A fitted model's guesses for materials that may not exist.

When As2VO6 (P42/mnm) is calculated with ML-r2SCAN+U (remark: without LO-TO splitting), the highest phonon wavenumber at q = 0 (without LO–TO splitting) is 793 1/cm. We ran ML-r2SCAN with HSE06's shift on a-Zr$_{0.48}$Mg$_{0.27}$Ti$_{0.25}$O$_{1.73}$ (remark: a learned potential made the glass; this method failed a lab check) and found that its estimated Tauc band gap is 4.47 eV.